{"compound": "CoLa2Rb3S6", "space_group": "C2/m", "method": "ML-r2SCAN + spin-orbit coupling", "r2SCAN gap with the coupling [eV]": 1.1}
{"compound": "BaO7PtTe2", "space_group": "Imma", "method": "ML-r2SCAN + spin-orbit coupling", "r2SCAN gap with the coupling [eV]": 0.8}
{"compound": "Ca2CsSb3Sr2", "space_group": "Cmc2_1", "method": "ML-r2SCAN + spin-orbit coupling", "r2SCAN gap with the coupling [eV]": 1.4}
{"compound": "MgGa2Cl8", "space_group": "C2/m", "method": "ML-r2SCAN + spin-orbit coupling", "r2SCAN gap with the coupling [eV]": 4.6}
{"compound": "HfO6SrW", "space_group": "P-31c", "method": "ML-r2SCAN + spin-orbit coupling", "r2SCAN gap with the coupling [eV]": 3.9}
{"compound": "Ac2BiK3S6", "space_group": "C2/m", "method": "ML-r2SCAN + spin-orbit coupling", "r2SCAN gap with the coupling [eV]": 2.7}
{"compound": "Rb2TeMo9O30", "space_group": "P-1", "method": "ML-r2SCAN + spin-orbit coupling", "r2SCAN gap with the coupling [eV]": 2.2}
{"compound": "C18H17ClF2O2", "space_group": "P-1", "method": "ML-r2SCAN + spin-orbit coupling", "r2SCAN gap with the coupling [eV]": 3.3}
{"compound": "Ca4SSb2", "space_group": "I4/mmm", "method": "ML-r2SCAN + spin-orbit coupling", "r2SCAN gap with the coupling [eV]": 1.1}
{"compound": "As6O15PbTa2", "space_group": "Pnma", "method": "ML-r2SCAN + spin-orbit coupling", "r2SCAN gap with the coupling [eV]": 3.1}
{"compound": "Ni2O8Zr3", "space_group": "R-3m", "method": "ML-r2SCAN + spin-orbit coupling", "r2SCAN gap with the coupling [eV]": 2.5}
{"compound": "C14H13ClN2O2S", "space_group": "P-1", "method": "ML-r2SCAN + spin-orbit coupling", "r2SCAN gap with the coupling [eV]": 2.7}
{"compound": "Ca2SnSe4", "space_group": "P21/c", "method": "ML-r2SCAN + spin-orbit coupling", "r2SCAN gap with the coupling [eV]": 1.6}
{"compound": "CrNaO4Sn", "space_group": "P3_221", "method": "ML-r2SCAN + spin-orbit coupling", "r2SCAN gap with the coupling [eV]": 2.5}
{"compound": "AgY5Se8", "space_group": "F-43m", "method": "ML-r2SCAN + spin-orbit coupling", "r2SCAN gap with the coupling [eV]": 2.0}
{"compound": "K2Li14Te14Zr3", "space_group": "Immm", "method": "ML-r2SCAN + spin-orbit coupling", "r2SCAN gap with the coupling [eV]": 1.1}